Estimated by a model fitted to DFT

| compound | symmetry | system | method | remark | result |
|---|---|---|---|---|---|
| α-Al2O3 | R-3c | Be on Al's site next to Fe on Al's site | ML-predicted HSE06 | shallow levels aren't counted | transition level above valence band (+2/+1) 0.39 eV |
| 4H-SiC | - | migration of the arsenic interstitial, q=0 | ML-HSE06 | - | migration barrier 1.53 eV |
| HfZrO4 | Pc | Se on O's site next to Sr on Hf's site, an ordered alloy | ML-HSE06 | shallow levels aren't counted | transition level above valence band (+2/0) 1.73 eV |
| h-BN | P6₃/mmc, no. 194 | nickel in an interstitial position neighboring gallium incorporated on the boron sublattice | surrogate HSE06 | - | binding energy (positive if they attract) (Fermi level at the valence band's top) 0.52 eV |
| 2H-WS₂ | - | molybdenum incorporated on the tungsten sublattice neighboring barium incorporated on the tungsten sublattice | surrogate HSE06 | shallow levels aren't counted | transition level below conduction band (-1/-2) 0.67 eV |
| ordered zinc blende Si₀.₅Ge₀.₅ | - | migration of the carbon interstitial, q=+2 | ML-estimated r2SCAN | - | migration barrier 0.8 eV |
| rutile GeO₂ | - | vacancy-mediated lutetium diffusion on the germanium sublattice, q=-5 | estimated r2SCAN | - | migration barrier 2.7 eV |
| polar orthorhombic HfO₂ | - | migration of the tungsten interstitial, q=+3 | ML-predicted HSE06 | - | migration barrier 3.14 eV |
| InP | - | gallium incorporated on the phosphorus sublattice neighboring arsenic incorporated on the phosphorus sublattice | estimated HSE06 | - | binding energy (positive if they attract) (Fermi level at the conduction band's bottom) 0.01 eV |
| rutile TiO2 | P42/mnm | Cl on O's site next to Na on Ti's site | ML-predicted HSE06 | shallow levels aren't counted | transition level above valence band (+2/0) 0.58 eV |
| monoclinic ZrO₂ | - | tungsten incorporated on the zirconium sublattice neighboring fluorine incorporated on the oxygen sublattice | surrogate HSE06 | - | binding energy (positive if they attract) (Fermi level at the host's own trapped hole's level) -0.38 eV |
| GaP | - | native phosphorus interstitial neighboring arsenic incorporated on the gallium sublattice | ML-estimated HSE06 | - | binding energy (positive if they attract) (As_Ga(0) + P_i(0) → As_Ga–P_i(0)) 1.45 eV |